Surrogate-model predictions

We ran ML-predicted r2SCAN+rVV10 on a film of hexagonal La(0001) on enargite-type Cu3PSe4(010) (remark: this method failed a lab check: work of separation) and found that its work of separation (WoS) is 3.05 J/m2.
We ran ML-predicted r2SCAN+rVV10 on a film of hexagonal SrAg5(0001) on monoclinic ScAl3N4(010) [wurtzite (11-20)] (remark: this method failed a lab check: work of separation) and found that its work of separation (WoS) is 1.25 J/m2.